## SiGe (25% Ge)/ZnSe heterostructure, strained to Ge (001)
ML-HSE06 + SOC results
remark: this method failed a lab check
electron barrier from the first layer into the second: 0.48 eV

## ZnCdSe (25% Zn)/InGaP (68.75% In) heterostructure, strained to GaAs (001)
ML-HSE06 + SOC results
remark: this method failed a lab check
electron barrier from the first layer into the second: 0.44 eV